Surrogate-model predictions for real and hypothetical materials (not calculations).

ML-DFT-r2SCAN predicts that PbZr(BO3)2 (space group R-3c, No. 167) (at 300 K) has an isotopically pure lattice thermal conductivity of 2.27 W/(m·K). ML-DFT-r2SCAN predicts that NaLiCeS3 (space group I222, No. 23) (at 300 K) has an isotopically pure lattice thermal conductivity of 1.85 W/(m·K). ML-DFT-r2SCAN predicts that CaCu2Si8O20 (space group P-421c, No. 114) (at 300 K) has an isotopically pure lattice thermal conductivity of 1.94 W/(m·K). ML-r2SCAN+rVV10 predicts that ThSc4Ge2Te10 (space group C2/c, No. 15) (at 300 K) has an isotopically pure lattice thermal conductivity of 0.72 W/(m·K). ML-DFT-r2SCAN gives Lu2AgCuO4 (space group P-6m2, No. 187) an average lattice thermal conductivity κL at room temperature without isotope scattering (Boltzmann transport equation, r2SCAN) of 13.4 W/(m·K). ML-r2SCAN+U gives K2CaTa2O7 (space group I4/mmm) (at 300 K) an isotopically pure lattice thermal conductivity of 4.2 W/(m·K). ML-r2SCAN+rVV10 predicts that AgBeInTe3 (space group Cm, No. 8) has an average lattice thermal conductivity κL at room temperature without isotope scattering (Boltzmann transport equation, r2SCAN) of 3.03 W/(m·K). ML-DFT-r2SCAN gives Dy3GaO6 (space group Cmc21, No. 36) an average lattice thermal conductivity κL at room temperature without isotope scattering (Boltzmann transport equation, r2SCAN) of 5.9 W/(m·K). ML-r2SCAN+rVV10 predicts that CaAgP (space group P63/mmc, No. 194) has an average lattice thermal conductivity κL at room temperature without isotope scattering (Boltzmann transport equation, r2SCAN) of 2.86 W/(m·K). ML-DFT-r2SCAN gives C6H5O4N3 (space group P-1, No. 2) (temperature: 300) an average lattice thermal conductivity κL at room temperature without isotope scattering (Boltzmann transport equation, r2SCAN) of 1.79 W/(m·K). ML-DFT-r2SCAN predicts that MgCo4(TeO3)4Br2 (space group C2/c, No. 15) (temperature: 300) has an average lattice thermal conductivity κL at room temperature without isotope scattering (Boltzmann transport equation, r2SCAN) of 1.58 W/(m·K). ML-r2SCAN+U predicts that LaMnF6 (space group P4/nmm, No. 129) (at 300 K) has an isotopically pure lattice thermal conductivity of 1.95 W/(m·K). ML-DFT-r2SCAN gives Be5Ge2N6 (space group C2/c) an average lattice thermal conductivity κL at room temperature without isotope scattering (Boltzmann transport equation, r2SCAN) of 34 W/(m·K). ML-r2SCAN+rVV10 gives Ac2MgS4 (space group Fd-3m, No. 227) an average lattice thermal conductivity κL at room temperature without isotope scattering (Boltzmann transport equation, r2SCAN) of 3.9 W/(m·K). ML-r2SCAN+rVV10 gives SrTi2Tl8As2Se12 (space group P3, No. 143) (at 300 K) an isotopically pure lattice thermal conductivity of 0.251 W/(m·K). ML-DFT-r2SCAN predicts that In2Ga4O9 (space group P63/mcm, No. 193) (temperature: 300) has an average lattice thermal conductivity κL at room temperature without isotope scattering (Boltzmann transport equation, r2SCAN) of 10.9 W/(m·K). ML-DFT-r2SCAN predicts that Rb2Hf2Zr2As3P3O24 (space group Amm2, No. 38) (at 300 K) has an isotopically pure lattice thermal conductivity of 1.00 W/(m·K). ML-DFT-r2SCAN gives cobalt hexafluorozirconate (space group Fm-3m, No. 225) (at 300 K) an isotopically pure lattice thermal conductivity of 3.3 W/(m·K). ML-r2SCAN+U gives Ba2Sr2Cr2FeOsO11 (space group P1, No. 1) (at 300 K) an isotopically pure lattice thermal conductivity of 3.6 W/(m·K). ML-r2SCAN+rVV10 gives CsTbCdSe3 (space group Fdd2) (at 300 K) an isotopically pure lattice thermal conductivity of 0.83 W/(m·K). ML-DFT-r2SCAN gives NaLiBe2Si2Ag2S8 (space group P2221, No. 17) (at 300 K) an isotopically pure lattice thermal conductivity of 1.10 W/(m·K). ML-DFT-r2SCAN predicts that Cs4MgBi2 (space group R-3m, No. 166) (temperature: 300) has an average lattice thermal conductivity κL at room temperature without isotope scattering (Boltzmann transport equation, r2SCAN) of 0.41 W/(m·K). ML-r2SCAN+U gives CoGe2RuO6 (space group P-1, No. 2) (at 300 K) an isotopically pure lattice thermal conductivity of 13.0 W/(m·K). ML-DFT-r2SCAN gives MnCr2Se4 (space group P2/m, No. 10) (at 300 K) an isotopically pure lattice thermal conductivity of 4.0 W/(m·K). ML-DFT-r2SCAN predicts that NAsS (space group P213, No. 198) (at 300 K) has an isotopically pure lattice thermal conductivity of 1.80 W/(m·K). ML-DFT-r2SCAN gives Ba3ZnSiO6 (space group R-3c) (at 300 K) an isotopically pure lattice thermal conductivity of 2.44 W/(m·K). ML-DFT-r2SCAN gives NbIrCuGa (space group F-43m, No. 216) (temperature: 300) an average lattice thermal conductivity κL at room temperature without isotope scattering (Boltzmann transport equation, r2SCAN) of 3.5 W/(m·K). ML-DFT-r2SCAN gives gallium phosphate (space group P21/c, No. 14) an average lattice thermal conductivity κL at room temperature without isotope scattering (Boltzmann transport equation, r2SCAN) of 5.2 W/(m·K). ML-DFT-r2SCAN predicts that Sr3BiBO6 (space group P21/c, No. 14) has an average lattice thermal conductivity κL at room temperature without isotope scattering (Boltzmann transport equation, r2SCAN) of 2.10 W/(m·K). ML-r2SCAN+rVV10 predicts that ZnIn2SeS3 (space group P1) (at 300 K) has an isotopically pure lattice thermal conductivity of 6.9 W/(m·K). ML-DFT-r2SCAN predicts that Ca6SnO8 (space group Fm-3m, No. 225) has an average lattice thermal conductivity κL at room temperature without isotope scattering (Boltzmann transport equation, r2SCAN) of 9.0 W/(m·K). ML-DFT-r2SCAN predicts that RbVF3 (space group P63/mmc, No. 194) (at 300 K) has an isotopically pure lattice thermal conductivity of 2.64 W/(m·K).